Approximate values: calculated results with some random noise added.

Note that the approximate DFT-HSE06 metastable transition level above valence band (0/-1) for V_O–In_Sn in romarchite (SnO) is about 0.57 eV.
The value we adopt for the approximate DFT-r2SCAN metastable transition level above valence band (0/-1) of V_N–P_Si in β-Si3N4 (remark: P_Si–v_N can rearrange into a lower defect) is 3.3 eV.
The approximate DFT-r2SCAN result for the metastable transition level above valence band (+1/0) of Si_Hf–C_O in monoclinic HfO2 is 2.7 eV.
Approximate DFT-r2SCAN | N_O–F_O in monoclinic HfO2 (P21/c, #14) | metastable transition level above valence band (+1/0) | about 0.47 eV
Going by approximate DFT-HSE06, the metastable transition level above valence band (+1/0) for S_C–N_C in cubic diamond (C) should be 4.33 eV.
For N_O–Al_Hf in monoclinic HfO2 (P21/c, #14), we find the approximate DFT-HSE06 metastable transition level above valence band (0/-1) to be about 2.6 eV.
Property: metastable transition level above valence band (+4/+3); system: C_O–Al_Hf in HfZrO4 (Pc, #7, an ordered alloy); approximate DFT-HSE06 value: about 1.37 eV.
Approximate DFT-HSE06 metastable transition level above valence band (-1/-2) for Si_Y–Si_Y in cubic Y2O3 (remark: the host may rearrange around Si_Y–Si_Y(-2)): 4.36 eV.
Turning to N_i–Si_Al in wurtzite AlN, the approximate DFT-r2SCAN metastable transition level above valence band (0/-1) amounts to 4.6 eV.
The approximate DFT-r2SCAN result for the metastable transition level above valence band (0/-1) of Ta on Hf's site next to interstitial N in monoclinic HfO2 (P21/c) (remark: Ta_Hf–N_i can rearrange into a lower defect) is 3.55 eV.
As for Sn_Hf–Nb_Hf in monoclinic HfO2 (P21/c, #14), the metastable transition level above valence band (-1/-2) with approximate DFT-r2SCAN comes out at 3.85 eV.
The metastable transition level above valence band (0/-1) obtained with approximate DFT-HSE06 for Si_B–O_N in hexagonal BN is 4.93 eV.
In approximate DFT-HSE06, the metastable transition level above valence band (0/-1) associated with Li_Ga–Ca_Ga in wurtzite GaN (remark: the host may rearrange around Ca_Ga–Li_Ga(0)) is about 1.47 eV.
The predicted metastable transition level above valence band (0/-1) for H_i–Zr_Si in alpha-quartz SiO2 (P3221, #154), using approximate DFT-r2SCAN, is 3.6 eV.
Within the approximate DFT-r2SCAN approximation, the metastable transition level above valence band (-1/-2) for H_i–O_N in β-Si3N4 takes the value about 4.30 eV.
